Estimates, from a fitted model

# ML-estimated energy gap [eV]; ML-estimated static permittivity
Sn4Bi3S8Cl = 0.99 52
Ba0.58K0.42SbO3 = 2.99 17.7
CdNd2BaO5 = 3.91 23.4
B0.05C2.95S4 = 2.45 5.3
Ga2Li2GeSe6 (Cc) = 2.60 9.3
MnSrNa3N3 = 0.92 12.3
SnZr0.8Ti0.2Se3 = 0.86 40.5
Ca2.25Ba0.75Co2O6 = 1.22 13.7
TiK2O3 = 4.21 10.4
Ca2CoAg2Se2O2 = 1.58 18.4
CuIn0.9Ga0.1S2 (I-42d) = 1.55 10.7
Cr5KSe8 = 0.73 14.2
MgLi2Ge3S8 = 3.01 9.0
CdLi2Te2 = 2.25 11.9
Rb2.97K0.03Zr2TeS11 = 2.23 11.3
Cd0.6P2SiZn0.4 (I-42d) = 2.20 11.5